{"formula": "CsSCN (caesium thiocyanate)", "sg": "Pnma", "case": "interstitial H (H_i)", "xc": "ML-r²SCAN+rVV10 with HSE06 band edges", "remark": "further charges may be stable", "E(0/-) - E_VBM [eV]": 2.9}
{"formula": "HgZn2S3", "sg": "Fdd2", "case": "Li-on-Zn substitution (Li_Zn)", "xc": "ML-r²SCAN with HSE06 band edges", "remark": "further charges may be stable", "E(0/-) - E_VBM [eV]": 0.1}
{"formula": "CdAlPS", "sg": "R3m", "case": "P vacancy", "xc": "ML-r²SCAN+rVV10 with HSE06 band edges", "remark": "further charges may be stable", "E(0/-) - E_VBM [eV]": 1.9}
{"formula": "Be2SnGeP4", "sg": "Pmn21", "case": "Be on Ge's site", "xc": "ML-r²SCAN with HSE06 band edges", "remark": "further charges may be stable", "E(0/-) - E_VBM [eV]": 0.0}